# ML estimates (not first-principles results)

ML-r2SCAN run on rhombohedral NaGdO2(01-18) surface [R-3m, no. 166] finished: E_surf = 0.83 J m-2
ML-r2SCAN+rVV10 with HSE06 band edges run on Y(0001)/single-layer α-In2Se3 (octahedral In down) contact (remark: this method failed a lab check) finished: Schottky barrier to the conduction band = 0.05 eV
ML-r2SCAN+rVV10 run on monoclinic NaPb2InCl4 [P2/m, no. 10] finished: m_h = 0.34 m_0
ML-r2SCAN run on trigonal K8LiTe [P-3m1, no. 164] finished: ρ(300 K) = 7.9 micro-ohm cm